Surrogate-model predictions

When a β-W(110)/orthorhombic Sr2Ta2O7(010) junction is calculated with ML-estimated r2SCAN+rVV10 (remark: this method failed a lab check: work of separation), the separation work is 1.8 J/m2.
We ran ML-estimated r2SCAN+rVV10 on Pm-3m NdZn(100) on Im-3m Fe(100) and found that its separation work is 3.1 J/m2.
When a rhombohedral Ga2O3(01-12)/cubic Rb3AuO(110) junction is calculated with ML-estimated r2SCAN+rVV10, the separation work is 1 J/m2.
When Pm-3n Mo3Si(100) on P213 RhSi(111) is calculated with ML-estimated r2SCAN+rVV10, the separation work is 4.4 J/m2.